{"formula": "orthorhombic Rb₃IO₅", "sg": "Cmcm, orthorhombic", "xc": "ML-r2SCAN meta-GGA", "bulk modulus [GPa]": 34.4}
{"formula": "monoclinic CsLiPuBr₅", "sg": "C2/c, monoclinic", "xc": "ML-r²SCAN+U+rVV10", "bulk modulus [GPa]": 15.5}